Surrogate-model predictions

P63/mmc Cr2AlC(0001) on P42/nmc HfO2(001) by surrogate r²SCAN+rVV10 (remark: this method failed a lab check: work of separation) -> work per unit area to separate the interface into two free surfaces 2.22 J/m2
film of LaSn₃(111) [Pm3̄m] on TaNi₂(110) [I4/mmm] by surrogate r²SCAN+rVV10 -> work per unit area to separate the interface into two free surfaces 2.79 J/m2
film of Cu₂GeTe₃(010) [Imm2] on CoGa₃(100) [P4₂/mnm] by surrogate r²SCAN+rVV10 -> work per unit area to separate the interface into two free surfaces 1.27 J/m2
film of Ti₂AlN(0001) [P6₃/mmc] on LuNiSb(110) [F4̄3m] by surrogate r²SCAN+rVV10 (remark: this method failed a lab check: work of separation) -> work per unit area to separate the interface into two free surfaces 3.41 J/m2